According to ML-r2SCAN meta-GGA, ScAg2 [I4/mmm] has a rigidity modulus of 40.6 GPa. At the ML-r2SCAN+U level, Li5Ni4CoO10 [C2/m] shows a rigidity modulus of 85 GPa.